Estimates for ideal, clean interfaces

Compound & Theory & Remark & Work of separation per unit area [J/m2] \\
\hline
hexagonal NbSe2(0001) grown on tetragonal K2PtCl4(001) & surrogate r²SCAN+rVV10 & this method failed a lab check: work of separation & 0.19 \\
Nb$_2$C(100)/Co$_2$Al$_9$(011) interface & surrogate r²SCAN+rVV10 & - & 4.06 \\